Crystal & Symmetry & Functional & Remark & Result \\
\hline
HgxZn1−xSe (x = 0.375)/Hg0.375Mg0.625S0.625Se0.375 grown on InP(001) & - & ML-HSE06 with spin–orbit coupling & this method failed a lab check & valence band lineup (Hg0.375Zn0.625Se measured from Hg0.375Mg0.625S0.625Se0.375) 0.66 eV \\
rhombohedral Sr2Mg2O7B2 & R-3m, No. 166 & ML-r²SCAN+rVV10 & without LO-TO splitting & highest Γ-point phonon frequency 1299 cm-1 \\
amorphous ZrO2 with a Pb3Ni metal gate & - & ML-DFT (r2SCAN) & a learned potential made the glass & work per unit area to separate the interface without relaxation 0.20 J/m² \\
amorphous ZrO2 with a HfRh metal gate, with 4.5 interfacial O atoms per nm² & - & ML-DFT (r2SCAN) & a learned potential made the glass & work per unit area to separate the interface without relaxation 4.24 J/m² \\
Y5Si3 contact to α-Ga2O3(11-20) & - & ML-r²SCAN with HSE06 band edges & this method failed a lab check & φBn 0.22 eV \\
Sb(0001) on HfSiO4(101) (zircon structure) & - & ML-r²SCAN+rVV10 & this method failed a lab check & work of separation W_sep 0.46 J/m² \\
TiAl(101)/ZrO2-terminated cubic perovskite-type BaZrO3(001) interface & - & ML-r²SCAN+rVV10 with HSE06 band edges & - & φBn 0.91 eV \\
Ba3P4(100) covered by Cu2SnS3(010) & - & ML-r²SCAN+rVV10 with HSE06 band edges & - & valence band lineup (Cu2SnS3 measured from Ba3P4) -0.15 eV \\